Estimates, from a fitted model

For each compound: ML-estimated lattice thermal conductivity [W/(m K)]; ML-estimated shear modulus [GPa]; ML-estimated thermal conductivity [W m⁻¹ K⁻¹]; ML-estimated ΔH_f [eV per atom]; ML-estimated volume per atom [Å³]
Zn<sub>4</sub>V<sub>6</sub>O<sub>19</sub> is 2.7, 32.6, 3.49, -2.2, 11.54
Ba<sub>4</sub>CeSb<sub>12</sub> (Im-3) is 0.62, 21.2, 0.65, -0.76, 33.2
Bi<sub>3</sub>GeSbSe<sub>7</sub> is 0.61, 21.2, 0.62, -0.31, 27.0
Sb2TeI is 0.76, 12.8, 0.74, -0.16, 35.1
CdAg2SnTe4 is 0.8, 13.5, 1.03, -0.23, 32.6
RuGe0.23Sb2Te0.77 is 1.5, 46.5, 2.10, -0.30, 23.5
SnNa<sub>8</sub>P<sub>4</sub> is 1.1, 14.8, 1.46, -0.52, 24.7
VGe<sub>2</sub> is 5.8, 107, 10.2, -0.17, 14.89